crystal; space group; functional; result
Sr2Zn2O2TeS; #156; ML-DFT (r2SCAN); highest shear-mode piezoelectric charge coefficient 12.9 pC/N
PaHfCrO6; #163; ML-r²SCAN+U; me* in the ab plane 10.5 m_e
NaNdTiO4; P4/nmm; ML-DFT (r2SCAN); Fröhlich coupling constant α for electrons 3.39
MoReIr2; #25; ML-DFT (r2SCAN); abs((N_↑ − N_↓)/(N_↑ + N_↓)) at EF 2.7 %